Surrogate-model predictions

## Pm3̄m NbIr₃ (100) deposited on Cmc2₁ MoP₂ (111)
surrogate r²SCAN+rVV10 results
work of separation W_sep: 4.29 J/m2

## Pnma Co₂Si (101) deposited on P6/mmm YGa₂ (101̄1)
surrogate r²SCAN+rVV10 results
work of separation W_sep: 3.35 J/m2

## Fm-3m TiN(100) on I4/mcm Ta2B(001)
surrogate r²SCAN+rVV10 results
work of separation W_sep: 3.64 J/m2

## Pmmn TaNi₃ (010) deposited on Fm3̄m BaF₂ (110)
surrogate r²SCAN+rVV10 results
remark: this method failed a lab check: work of separation
work of separation W_sep: 1.22 J/m2